Surrogate-model predictions

| formula | system | theory | binding energy with pair and constituents neutral [eV] |
|---|---|---|---|
| polar orthorhombic HfO2 | first-neighbour pair formed by an extra H atom between lattice sites and Re on the Hf sublattice | ML-estimated HSE06 | 1.93 |